Machine-learning estimates, not calculations

{"compound": "rutile GeO2", "space_group": "P42/mnm", "system": "S on O's site next to Zn on Ge's site", "method": "ML-predicted HSE", "remark": "shallow levels aren't counted", "transition level above valence band (0/-1) [eV]": 1.83}
{"compound": "GaP", "space_group": "F-43m", "system": "Pd migration by the interstitial mechanism, zinc-blende, charge +2", "method": "surrogate HSE", "migration barrier [eV]": 0.98}
{"compound": "wurtzite GaN", "space_group": "P63mc", "system": "B on Ga's site next to Nb on Ga's site", "method": "estimated HSE", "binding energy (positive if they attract) (B_Ga(0) + Nb_Ga(0) → B_Ga–Nb_Ga(0)) [eV]": 0.3}
{"compound": "3C-SiC", "system": "Ge-vacancy pair (GeSi–VC)", "method": "estimated HSE", "binding energy (positive if they attract) (Ge_Si(0) + v_C(0) → Ge_Si–v_C(0)) [eV]": 0.45}